Approximate values from a learned model (not first-principles results):

We ran ML-HSE06 on a (1 0 0)-oriented surface of tetragonal Cu3Ra2O4Br2 [#139] (from the bulk band edges) and found that its ionization potential is 5.15 eV.
We ran ML-r²SCAN+rVV10 on a (01-12)-oriented surface of rhombohedral BiSiSe3 [#148] (from the bulk band edges) and found that its ionization potential is 5.21 eV.
When the (101) surface of La4VCrSb2O14 [Imma] (from the bulk band edges) is calculated with ML-r²SCAN+U, the ionization potential is 4.01 eV.
We ran ML-r²SCAN+U on a (1 0 0)-oriented surface of monoclinic MoTaCa2O6 [#12] (from the bulk band edges) and found that its ionization potential is 3.74 eV.
We ran ML-r²SCAN on a (1 0 0)-oriented surface of monoclinic TiScLa2S6 [#14] (from the bulk band edges) and found that its ionization potential is 4.58 eV.
When a (10-10)-oriented surface of hexagonal RuCrBa2O6 [#186] (from the bulk band edges) is calculated with ML-r²SCAN, the ionization potential is 3.41 eV.
We ran ML-r²SCAN on a (10-10)-oriented surface of hexagonal FeBr3O9 [#173] (from the bulk band edges) and found that its ionization potential is 8.77 eV.
We ran ML-HSE06 on a (1 3 1)-oriented surface of monoclinic TlRbGeSe2S [#12] (from the bulk band edges) and found that its ionization potential is 5.32 eV.
When a (0 1 1)-oriented surface of orthorhombic CaTeSe3 [#62] (from the bulk band edges) is calculated with ML-r²SCAN+rVV10, the ionization potential is 5.25 eV.
We ran ML-HSE06 on a (0001)-oriented surface of rhombohedral RaTiB2O6 [#148] (from the bulk band edges) and found that its ionization potential is 4.93 eV.
We ran ML-HSE06 on a (1 0 0)-oriented surface of orthorhombic WNa4Se4S [#62] (from the bulk band edges) and found that its ionization potential is 5.38 eV.
We ran ML-HSE06 on the (0001) surface of Li3YGa2O6 [P-31m] (from the bulk band edges) and found that its ionization potential is 5.86 eV.